Machine-learning estimates, not calculations

surrogate r2SCAN+rVV10 predicts that cubic Fe₃O₄(100) on an orthorhombic VB(010) substrate has a work of separation of 4.65 J/m².

surrogate r2SCAN+rVV10 predicts that cubic ScPt(111) on a fcc Rh(111) substrate has a work of separation of 3.72 J/m².

surrogate r2SCAN+rVV10 predicts that hexagonal NbSi₂(0001) on a fcc Pt(111) substrate has a work of separation of 5.28 J/m².

surrogate r2SCAN+rVV10 predicts that tetragonal Ca₂ZnN₂(001) on a trigonal SrMg₂Bi₂(0001) substrate has a work of separation of 0.9 J/m².

surrogate r2SCAN+rVV10 gives Pm-3m Ba3SnO(110) on Pbcn CaNb2O6(010) (remark: this method failed a lab check: work of separation) a work of separation of 0.97 J/m².

surrogate r2SCAN+rVV10 predicts that C49 ZrSi₂(001) on a hexagonal Tb(10-10) substrate has a work of separation of 2.99 J/m².

surrogate r2SCAN+rVV10 gives rhombohedral Ni₃S₂(01-12) on a cubic Cu₃NbSe₄(110) substrate (remark: this method failed a lab check: work of separation) a work of separation of 1.3 J/m².

surrogate r2SCAN+rVV10 gives P-3m1 Ag2F(01-11) on Fm-3m Au(111) a work of separation of 1.63 J/m².

surrogate r2SCAN+rVV10 gives ZrSi2-type HfGe₂(010) on a trigonal SrSb₂O₆(10-12) substrate (remark: this method failed a lab check: work of separation) a work of separation of 2.27 J/m².

surrogate r2SCAN+rVV10 gives marcasite-type CuSe₂(010) on an orthorhombic ZnSiN₂(010) substrate (remark: this method failed a lab check: work of separation) a work of separation of 0.91 J/m².

surrogate r2SCAN+rVV10 predicts that C15 PrMg₂(111) on a cubic TiN(100) substrate has a work of separation of 1.67 J/m².

surrogate r2SCAN+rVV10 predicts that Cmcm BaPd(111) on P-3m1 HfS2(0001) (remark: this method failed a lab check: work of separation) has a work of separation of 1.04 J/m².